Estimated by a model fitted to DFT

anatase (TiO2), nearest-neighbour pair of an interstitial Cr atom and the Mg_Ti substitutional defect | ML-estimated HSE06 (remark: shallow levels aren't counted) | location of ε(+4/+2) above the valence band edge 1.37 eV
bixbyite In2O3, Be on In's site next to interstitial H | ML-estimated HSE06 | binding energy at E_F = the host's own trapped hole's level -0.09 eV
α-quartz SiO2, C at an interstitial site as a nearest neighbour of one Na atom in an interstitial position | ML-estimated HSE06 | Fermi-level-dependent binding energy at mid-gap 0.48 eV
h-BN, C on the B sublattice and Ge on the B sublattice side by side | ML-HSE06 (remark: shallow levels aren't counted) | +2/+1 ionization level above the VBM 2.14 eV
C in Fd-3m, F on the C sublattice directly beside O substituting for C | ML-HSE06 (remark: shallow levels aren't counted) | transition level above valence band (+2/+1) 0.77 eV
germanium, extra, interstitial potassium atom beside a Te_Ge substitution | ML-HSE06 | Fermi-level-dependent binding energy at the valence band's top -0.5 eV
HfZrO4 in Pc, Fe on Hf's site next to a vacancy of Zr, an ordered alloy | ML-predicted HSE06 (remark: shallow levels aren't counted) | -1/-2 level relative to the VBM 1.66 eV
HfO2 in Pca21, migration of interstitial Te, polar orthorhombic, charge -2 | ML-estimated HSE06 | migration barrier 1.25 eV